Estimated by a model fitted to DFT

Q: What does ML-predicted r²SCAN+rVV10 give for Ho(0001) covered by Pt3Ge(101)?
A: The W_sep is 4.28 J/m².

Q: What does ML-predicted r²SCAN+rVV10 give for R-3m Bi(01-12) on P-6m2 WC(11-20)?
A: The W_sep is 2.28 J/m².

Task: estimate the ML-predicted r²SCAN+rVV10 result for C2/m Pt3Si(10-1) on Fm-3m HgF2(110) (remark: this method failed a lab check: work of separation).
Answer: W_sep 1.84 J/m²

Task: estimate the ML-predicted r²SCAN+rVV10 result for Fm-3m CaS(100) on P42/nmc ZrO2(001).
Answer: W_sep 0.56 J/m²

Q: What does ML-predicted r²SCAN+rVV10 give for Ga2AsP(001) [zincblende (100)] covered by KI(100)?
A: The W_sep is 0.28 J/m².

Task: estimate the ML-predicted r²SCAN+rVV10 result for Th2N2Te(101) covered by FePt(101) (remark: this method failed a lab check: work of separation).
Answer: W_sep 1.06 J/m²

Task: estimate the ML-predicted r²SCAN+rVV10 result for CaTe(100) covered by Te2SO7(010).
Answer: W_sep 0.25 J/m²

Task: estimate the ML-predicted r²SCAN+rVV10 result for ferroelectric orthorhombic ZrO2(210) covered by MgNb2O6(100).
Answer: W_sep 2.07 J/m²